A fitted model's guesses:

ML-r2SCAN run on Y3IrSn (Cmcm) finished: vibrational free energy (200 K) = -14 meV/atom
ML-r²SCAN+U run on Ba4Ti3ZrO12 (R-3m) finished: widest phonon gap = 51 cm-1
ML-r²SCAN+rVV10 run on MgCdSeS (R3m), at 300 K finished: frequency below which heat is carried (90%) = 107 cm-1
ML-r2SCAN run on Ta3Nb3VBW16 (R3m) finished: Curie Weiss temperature = 64 K